Surrogate-model predictions

1. TaTe2(20-1) (C2/m)/Ti2AlC(0001) (P6_3/mmc) junction: estimated r2SCAN+rVV10 work of separation per unit area 2.27 J m⁻²
2. P21/c MoO2(100) on R-3m RbErS2(10-14): estimated r2SCAN+rVV10 (remark: this method failed a lab check: work of separation) work of separation per unit area 0.88 J m⁻²
3. WSe2(0001) (P6_3/mmc)/CsGeI3(11-20) (R3m) junction: estimated r2SCAN+rVV10 work of separation per unit area 0.19 J m⁻²
4. PdCoO2(01-15) (R-3m)/NiSi(001) (Pnma) junction: estimated r2SCAN+rVV10 work of separation per unit area 3.43 J m⁻²